Rough figures, taken from calculations and perturbed at random

compound & space group & system & functional & remark & result \\
\hline
monoclinic HfO2 & P21/c & Lu on Hf's site next to interstitial Li & approximate DFT-HSE06 & - & Eb for Fermi level at the host's own trapped hole's level (energy cost of separating the pair) 0.04 eV \\
wurtzite GaN & - & nitrogen self-interstitial next to a manganese-on-gallium substitution & approximate DFT-HSE06 & - & Eb for EF at the VBM (energy cost of separating the pair) -0.43 eV \\
monoclinic ZrHfO4 & Pc, monoclinic & vacant oxygen site next to a scandium-on-hafnium substitution, compositionally ordered alloy & approximate DFT-HSE06 & - & (+/0) level relative to the valence band maximum 3.54 eV \\
4H-SiC & - & chlorine-on-carbon substitution next to a boron-on-silicon substitution & approximate DFT-HSE06 & - & Eb for B(Si)′ + Cl(C)^{••} -> (B(Si)-Cl(C))^{•} (energy cost of separating the pair) 2.44 eV \\
sapphire (Al2O3) & - & yttrium-on-aluminum substitution next to a carbon-on-oxygen substitution & approximate DFT-HSE06 & C_O–Y_Al(+6) may not be converged; C_O–Y_Al(+4) may not be converged; the host may rearrange around C_O–Y_Al(+4); the host may rearrange around C_O–Y_Al(+6) & (6+/4+) level relative to the valence band maximum 0.54 eV \\
beta-Ga2O3 & C2/m & Fe on Ga's site next to In on Ga's site & approximate DFT-HSE06 & - & Eb for Fermi level at the host's own trapped hole's level (energy cost of separating the pair) 0.23 eV \\